Within ML-DFT-r2SCAN, the (001) face of iron arsenide FeAs (Pnma, No. 62) is found to have an electron work function of 4.92 eV.